## Ti2MoAs5 (10-10) (space group #187)
ML-r2SCAN+rVV10 results
work function φ: 4.8 eV

## Na2Hf2S5 (110) (space group #36)
ML-r2SCAN results
surface energy σ: 0.5 J/m^2